beta-Li3BN2 | ML-r2SCAN, quasi-harmonic to first order | average linear CTE at 300 K (r2SCAN): 21 10⁻⁶/K